Surrogate-model predictions

1. P4/mmm FePd(101) on Im-3m W(111): estimated r²SCAN+rVV10 ideal work of separation (W_sep) 4.47 J/m^2
2. MnTe(10-12) on top of cubic ZnS(110): estimated r²SCAN+rVV10 ideal work of separation (W_sep) 0.39 J/m^2
3. Nb3S4(10-10) on top of PbTe(110): estimated r²SCAN+rVV10 (remark: this method failed a lab check: work of separation) ideal work of separation (W_sep) 1.21 J/m^2
4. PdAs2(100) on top of InGaSb2(001) [zincblende (100)]: estimated r²SCAN+rVV10 (remark: this method failed a lab check: work of separation) ideal work of separation (W_sep) 0.96 J/m^2
5. Fd-3m Bi2Ru2O7(110) on R-3m RbHoO2(10-14): estimated r²SCAN+rVV10 (remark: this method failed a lab check: work of separation) ideal work of separation (W_sep) 1.4 J/m^2
6. LaScO3(100) on top of perovskite CaSnO3(001): estimated r²SCAN+rVV10 ideal work of separation (W_sep) 2.9 J/m^2
7. NdCd(100) on top of Ru2Si(100): estimated r²SCAN+rVV10 ideal work of separation (W_sep) 4.6 J/m^2
8. PrOBr(001) on top of CuGaTe2(110): estimated r²SCAN+rVV10 ideal work of separation (W_sep) 0.22 J/m^2
9. TiN(100) on top of ZnWO4(010): estimated r²SCAN+rVV10 (remark: this method failed a lab check: work of separation) ideal work of separation (W_sep) 0.96 J/m^2
10. La(001) deposited on rutile-structured RuO2(110): estimated r²SCAN+rVV10 (remark: this method has passed no lab check, and failed one on pairs that react) separation work 4.85 J/m^2
11. NbRu(101) on top of BaPd(010): estimated r²SCAN+rVV10 ideal work of separation (W_sep) 1.95 J/m^2
12. Mo(110) deposited on scheelite-structured HfGeO4(112): estimated r²SCAN+rVV10 (remark: this method failed a lab check: a work of adhesion's change between two substrates) separation work 2.75 J/m^2
13. V(100) on top of MgCu2(111): estimated r²SCAN+rVV10 ideal work of separation (W_sep) 3.44 J/m^2
14. NiSb2(010) on top of Ta3S2(010): estimated r²SCAN+rVV10 ideal work of separation (W_sep) 0.41 J/m^2
15. Pnma BaCl2(001) on P63mc BeO(0001)A: estimated r²SCAN+rVV10 ideal work of separation (W_sep) 0.63 J/m^2
16. tetragonal BaTiO3(100) on top of KZnF3(110): estimated r²SCAN+rVV10 ideal work of separation (W_sep) 0.98 J/m^2